{"formula": "CuMgMn4O8", "sg": "P1", "xc": "ML-r2SCAN+U", "mh* [m_0]": 3.08}
{"formula": "Hg2GeSiP4", "sg": "I-4", "xc": "ML-HSE06 with spin-orbit coupling where it matters, averaged at 300 K, over all directions", "avg. mh* at the HSE06 level [m_0]": 0.36}
{"formula": "C10H24N2NiO6", "sg": "C2", "xc": "ML-r2SCAN+rVV10", "mh* [m_0]": 12.3}
{"formula": "CdCl3", "sg": "Pbam", "xc": "ML-r2SCAN+U", "mh* [m_0]": 4.2}
{"formula": "Fr2PbO2", "sg": "No. 2", "xc": "ML-r2SCAN", "mh* [m_0]": 2.80}
{"formula": "SrZrTe3", "sg": "Pnma", "xc": "ML-r2SCAN", "mh* [m_0]": 0.41}
{"formula": "Pb3S2Br2", "sg": "No. 62", "xc": "ML-r2SCAN+rVV10", "mh* [m_0]": 1.36}
{"formula": "Na2LiSnBr8", "sg": "No. 13", "xc": "ML-r2SCAN+rVV10", "mh* [m_0]": 5.0}